Approximate values: calculated results with some random noise added.

Our approximate r2SCAN estimate of the change in band lineup (Ge minus Si0.25Ge0.75) for C_Ge or C_Si at the Ge/Si0.25Ge0.75(001) heterointerface (impurity sheet density 0.79×10¹⁴ cm⁻²) (remark: the alloy is an ordered stand-in) is about 0.01 eV.
This section concerns Bi in place of As or P at the interface of In0.5Ga0.5As on InP(001) (1.43×10¹⁴ per cm²), whose shift of the VBO and CBO (In0.5Ga0.5As − InP) in approximate r2SCAN is 0.0 eV.
Result for B in place of Ga or In at the interface of In0.25Ga0.75As on GaAs(001) (1.56×10¹⁴ per cm²), approximate HSE06 level, shift of the VBO and CBO (In0.25Ga0.75As − GaAs): 0.02 eV.
For the shift of the VBO and CBO (In0.5Ga0.5P − GaAs) for interfacial Bi occupying As or P lattice sites in the In0.5Ga0.5P/GaAs(001) heterostructure (impurity sheet density 1.56×10¹⁴ cm⁻²), the approximate r2SCAN value is about 0.0 eV.
For C_Ge at the GaAs/Ge(001) heterointerface (impurity sheet density 1.55×10¹⁴ cm⁻²), approximate r2SCAN gives the change in the band discontinuities (GaAs minus germanium) as about 0.07 eV.
The approximate r2SCAN functional places the change in the band discontinuities (GaAs minus germanium) for C_Ge at the GaAs/Ge(001) heterointerface (impurity sheet density 0.78×10¹⁴ cm⁻²) at 0.0 eV.
The table lists the approximate HSE06 shift of the VBO and CBO (In0.25Ga0.75N − GaN) for the In0.25Ga0.75N/GaN(0001) heterostructure with an interfacial N atom replaced by P (impurity sheet density 2.85×10¹⁴ cm⁻²) as about -0.1 eV.
As for the In0.5Al0.5As/In0.5Ga0.5As(001) heterostructure with an interfacial As atom replaced by N (impurity sheet density 0.72×10¹⁴ cm⁻²), the shift of the VBO and CBO (In0.5Al0.5As − In0.5Ga0.5As) with approximate r2SCAN comes out at 0.00 eV.
In the case of Sb in place of As at the interface of In0.25Ga0.75As on GaAs(001) (1.56×10¹⁴ per cm²), the shift of the VBO and CBO (In0.25Ga0.75As − GaAs) from approximate HSE06 is 0.0 eV.
